compound  space group  method  optical refractive index
K2W2O7  P-1  ML-r2SCAN  1.8
CdCr<sub>2</sub>Se<sub>4</sub> (cadmium chromium selenide)  Fd-3m  ML-r2SCAN  3.1
Rb2I3  C2/m  ML-r2SCAN, of the electrons alone, at long wavelengths  1.8
Ba<sub>9</sub>Ca<sub>8</sub>Ga<sub>2</sub>B<sub>14</sub>O<sub>41</sub>  C2  ML-HSE06  1.7
SiB<sub>6</sub>CO<sub>13</sub>  Cmc2<sub>1</sub>  ML-HSE06  1.65
Zn2(Se2O5)(SeO3)  P-1  ML-HSE06  1.8
NiV<sub>2</sub>O<sub>6</sub> (nickel metavanadate)  Pbcn  ML-r2SCAN  2.7
Ga<sub>2</sub>GeTe  I-42d  ML-r2SCAN and r2SCAN+rVV10  3.7
CaVSi<sub>4</sub>O<sub>10</sub>  P6<sub>3</sub>/mmc  ML-HSE06  1.60
Cu<sub>7</sub>Ge<sub>2</sub>P<sub>7</sub>Se<sub>26</sub>  C2/c  ML-r2SCAN and r2SCAN+rVV10  3.0
Nb<sub>2</sub>Pt<sub>2</sub>InSb  P2  ML-r2SCAN  4.7
Rb<sub>2</sub>Li<sub>3</sub>GaO<sub>4</sub>  Ibam  ML-r2SCANh, of the electrons alone, at long wavelengths  1.7
Li3AsO4  C2/c  ML-r2SCAN  1.62
Ba<sub>4</sub>LiCaHF<sub>12</sub>  P-1  ML-HSE06  1.49
LaS<sub>2</sub> (lanthanum disulfide)  P2<sub>1</sub>  ML-HSE06  2.7
V<sub>2</sub>ZnCoSn<sub>3</sub>F<sub>22</sub>  Cm  ML-r2SCAN+U and HSE06  1.51